# A fitted model's guesses (not calculations)

ML-r²SCAN run on crystalline Nb3TaN4 on amorphous HfO2 (remark: a learned potential made the glass) finished: unrelaxed work of adhesion = 1.89 J/m²
ML-r²SCAN run on crystalline Ti3V in contact with Al2O3, interfacial oxygen 7 nm⁻² (remark: a learned potential made the glass) finished: unrelaxed work of adhesion = 2.35 J/m²
ML-r²SCAN run on W3Ru in contact with ZrO2, interfacial oxygen 2 nm⁻² (remark: a learned potential made the glass) finished: unrelaxed work of adhesion = 3.29 J/m²
ML-r²SCAN run on crystalline Au3Cr in contact with SiO2 (remark: a learned potential made the glass) finished: unrelaxed work of adhesion = 0.40 J/m²
ML-r²SCAN run on ScTi in contact with ZrO2 (remark: a learned potential made the glass) finished: unrelaxed work of adhesion = 4.91 J/m²
ML-r²SCAN run on Ta3Ti in contact with HfO2 (remark: a learned potential made the glass) finished: unrelaxed work of adhesion = 3.65 J/m²
ML-r²SCAN run on V3Sn on amorphous HfSiO4 (remark: a learned potential made the glass) finished: unrelaxed work of adhesion = 0.60 J/m²
ML-r²SCAN run on Si3Hf in contact with HfO2 (remark: a learned potential made the glass) finished: unrelaxed work of adhesion = 1.83 J/m²
ML-r²SCAN run on NbAl on amorphous ZrO2 (remark: a learned potential made the glass) finished: unrelaxed work of adhesion = 2.31 J/m²
ML-r²SCAN run on Nb3W in contact with Al2O3 (remark: a learned potential made the glass) finished: unrelaxed work of adhesion = 2.82 J/m²
ML-r²SCAN run on crystalline Ti3AlC4 on amorphous Al2O3 with 7 O/nm² between them (remark: a learned potential made the glass) finished: unrelaxed work of adhesion = 2.34 J/m²
ML-r²SCAN run on crystalline ZrAlN2 in contact with ZrO2 (remark: a learned potential made the glass) finished: unrelaxed work of adhesion = 3.28 J/m²
ML-r²SCAN run on AgRe in contact with HfSiO4 (remark: a learned potential made the glass) finished: unrelaxed work of adhesion = 0.39 J/m²
ML-r²SCAN run on CoHf in contact with HfO2, interfacial oxygen 7 nm⁻² (remark: a learned potential made the glass) finished: unrelaxed work of adhesion = 3.51 J/m²
ML-r²SCAN run on Tc3Ag in contact with SiO2 (remark: a learned potential made the glass) finished: unrelaxed work of adhesion = 0.54 J/m²
ML-r²SCAN run on TcSi in contact with ZrO2 (remark: a learned potential made the glass) finished: unrelaxed work of adhesion = 1.59 J/m²